| crystal | space group | functional | incompressibility [GPa] |
|---|---|---|---|
| orthorhombic YPaOs | Pnma | ML-r2SCAN meta-GGA | 109 |
| tetragonal Hf3Te4 | I4/mmm | ML-r2SCAN meta-GGA | 53 |
| PtS2O6F2 | P-3 | ML-r2SCAN+rVV10 | 22.2 |
| orthorhombic Cr2Rh | Cmcm | ML-r2SCAN+rVV10 | 154 |
| triclinic NH4Cu4(NH3)(AsO4)3 | P-1 | ML-r2SCAN meta-GGA | 51.9 |
| triclinic Cs2Pt3ZrI6Cl6 | P-1 | ML-r2SCAN meta-GGA | 8.5 |
| monoclinic Mg5CdS6 | C2/c | ML-r2SCAN meta-GGA | 80 |
| K2ThSe3 | C2/m | ML-r2SCAN+rVV10 | 32.3 |
| orthorhombic K4MgAs5P3 | Pbca | ML-r2SCAN+rVV10 | 20.3 |
| Pt7Si3 | C2/m | ML-r2SCAN meta-GGA | 225 |
| Ba3CaZr2 | P4/mmm | ML-r2SCAN meta-GGA | 17.2 |
| hexagonal Y3Hf3ZrScSn8 | P-6m2 | ML-r2SCAN+rVV10 | 89 |
| triclinic Ba6La9In6Pt3Rh10 | P1 | ML-r2SCAN meta-GGA | 54 |
| tetragonal Ag3Te4Ir2N6 | P42/mnm | ML-r2SCAN meta-GGA | 56 |
| tetragonal SrY2S4 | I-42d | ML-r2SCAN+rVV10 | 73 |
| Sc2TcSi2 | C2/m | ML-r2SCAN meta-GGA | 126 |
| orthorhombic InNi24Zn4Ca3O32 | Immm | ML-r2SCAN+U | 192 |
| monoclinic Ba2Ca2Cr3F18 | P21/c | ML-r2SCAN+U | 48.2 |
| triclinic KCdGeP2 | P-1 | ML-r2SCAN+rVV10 | 35.5 |
| rhombohedral Al4Zn2PdRu | R-3m | ML-r2SCAN meta-GGA | 137 |
| orthorhombic SrY5CrSe7 | Pnma | ML-r2SCAN meta-GGA | 64 |
| tetragonal Zr4RhN2 | I4/mmm | ML-r2SCAN meta-GGA | 192 |
| N5Zn2B2As | P4/mbm | ML-r2SCAN meta-GGA | 159 |
| orthorhombic CuAg9Ni17 | Imm2 | ML-r2SCAN meta-GGA | 156 |